Values estimated by a neural network for known or invented materials:

ML-r2SCAN+rVV10 run on ZrZnAs2 (space group I-42d) finished: estimated energy band gap = 0.64 eV
ML-r2SCAN run on SnTi3Sr3BaO12 (space group P-1) finished: estimated energy band gap = 2.59 eV